Estimated by a model fitted to DFT

Compound & Method & Remark & Ideal work of separation (W$_{sep}$) [J/m2] \\
\hline
V$_{2}$GaC (10$\bar{1}$0) covered by Pd$_{16}$S$_{7}$ (110) & ML-predicted r2SCAN+rVV10 & - & 2.33 \\
yttrium oxyorthogermanate (10$\bar{1}$) covered by InGaO$_{3}$ (10$\bar{1}$2) & ML-predicted r2SCAN+rVV10 & - & 1.58 \\
calcium orthostannate (010) covered by SrMg (111) & ML-predicted r2SCAN+rVV10 & this method failed a lab check: work of separation & 2.57 \\
cesium chloride (110) covered by Ni$_{3}$Sn$_{4}$ (001) & ML-predicted r2SCAN+rVV10 & this method failed a lab check: work of separation & 0.4 \\